Machine-learning estimates, not calculations

Compound	Functional	Remark	Ideal work of separation [J m-2]
monoclinic Nb$_{6}$C$_{5}$(11-1) deposited on cubic Ir(100)	estimated r2SCAN+rVV10	-	4.5
P63/mmc Cd(0001) on Pbcn W2C(010)	estimated r2SCAN+rVV10	-	2.3
P63/mmc Nb2AlC(10-10) on I41/amd GdVO4(100)	estimated r2SCAN+rVV10	this method failed a lab check: work of separation	1
orthorhombic V$_{3}$B$_{4}$(110) deposited on orthorhombic PdP$_{2}$O$_{6}$(010)	estimated r2SCAN+rVV10	this method failed a lab check: work of separation	1.4
orthorhombic BiGaO$_{3}$(001) deposited on orthorhombic NaAlF$_{4}$(010)	estimated r2SCAN+rVV10	-	0.4
tetragonal BaCu$_{2}$O$_{2}$(001) deposited on cubic ZnGa$_{2}$O$_{4}$(100)	estimated r2SCAN+rVV10	-	2.1
O-terminated delafossite-structured PtCoO$_{2}$(0001) covered by Nb(110)	estimated r2SCAN+rVV10	this method has passed no lab check, and failed one on pairs that react	5
orthorhombic HfTe$_{5}$(010) deposited on cubic Rh(100)	estimated r2SCAN+rVV10	-	1.8